Estimated by a model fitted to DFT

According to estimated r2SCAN+rVV10, R-3m PtCoO2(11-20) on P-3m1 SrMg2Bi2(10-11) (remark: this method failed a lab check: work of separation) has a work of separation of 1.8 J/m².
At the estimated r2SCAN+rVV10 level, trigonal TiSe$_2$(0001) on top of tetragonal Zr$_5$Te$_4$(110) shows a work of separation of 0.78 J/m².
At the estimated r2SCAN+rVV10 level, orthorhombic LaFeO$_3$(100) on top of orthorhombic CaZrO$_3$(001) shows a work of separation of 2.63 J/m².
According to estimated r2SCAN+rVV10, F-43m CuI(110) on I4/mmm Rb2HgO2(101) has a work of separation of 0.21 J/m².
According to estimated r2SCAN+rVV10, tetragonal BaTe$_2$(112) on top of orthorhombic Ca$_2$SiO$_4$(100) has a work of separation of 1.1 J/m².
At the estimated r2SCAN+rVV10 level, Pm-3m LaCd(100) on P-6m2 MoP(10-11) shows a work of separation of 2.93 J/m².
According to estimated r2SCAN+rVV10, Pmmn Cu3Sn(001) on Pnma PdGe(101) has a work of separation of 1.88 J/m².
According to estimated r2SCAN+rVV10, cubic CdSe(100) on top of cubic Mg$_2$Ge(110) has a work of separation of 0.91 J/m².
At the estimated r2SCAN+rVV10 level, trigonal Sb$_2$Te(0001) on top of tetragonal CoPt(001) shows a work of separation of 2.32 J/m².
According to estimated r2SCAN+rVV10, orthorhombic Bi$_2$S$_3$(100) on top of cubic YPtSb(110) has a work of separation of 0.98 J/m².
At the estimated r2SCAN+rVV10 level, P-3m1 Ag2F(10-10) on Pm-3m YAg(110) shows a work of separation of 3.24 J/m².
According to estimated r2SCAN+rVV10, hexagonal Nb$_2$GaC(0001) on top of cubic ZnS(110) (remark: this method failed a lab check: work of separation) has a work of separation of 2.84 J/m².